cubic Laves phase YPt2(100) on tetragonal K2UO4(001) | ML-r²SCAN+rVV10 with HSE06 band edges (remark: this method failed a lab check) | electron barrier 0.57 eV
non-crystalline Te0.48Si0.27Ti0.19Ba0.06O1.94 | ML-r²SCAN with HSE06's shift (remark: a learned potential made the glass; this method failed a lab check) | estimated Tauc gap 3.75 eV
hexagonal Ti(0001) on monoclinic La2Si2O7(001) | ML-r²SCAN+rVV10 with HSE06 band edges (remark: this method failed a lab check) | electron barrier 2.23 eV
(B2O3)0.36(GeO2)0.317(SiO2)0.245(Ta2O5)0.079 glass | ML-r2SCAN meta-GGA (remark: a learned potential made the glass) | static dielectric constant 5.10